Machine-learning estimates, not calculations

## monoclinic HfO2, As-Nb pair (As_Hf–Nb_Hf)
ML-DFT-HSE06 results
pair binding energy (energy released on pairing) for As_Hf′ + Nb_Hf^× → (As_Hf–Nb_Hf)′: 0.14 eV

## 3C-SiC (space group F-43m, cubic), Ca-Cl pair (Ca_Si–Cl_Si)
ML-predicted DFT-HSE06 results
pair binding energy (energy released on pairing) for Ca_Si′′ + Cl_Si^• → (Ca_Si–Cl_Si)′: 1.7 eV